Within ML-r2SCAN, BaNb$_2$O$_3$(PO$_4$)$_2$ in P$\bar{4}$3n, No. 218 is found to have a hole eff. mass of 6 m_0.

BaAg$_2$SnS$_4$ in I222, No. 23 was studied in ML-r2SCAN, where its effective mass of electrons equals 0.3 m_0.

Within ML-r2SCAN+rVV10 with HSE06 band edges, the single-layer ZrSe$_2$/Cu (110) interface (remark: this method failed a lab check) is found to have an n-type barrier height of 0.2 eV.

Sb on Sn's site in Zn4SnO5 in Pmn21 was studied in ML-DD-RSH-CAM (remark: further charges may be stable), where its acceptor level (-1/0) above E$_v$ equals 3.3 eV.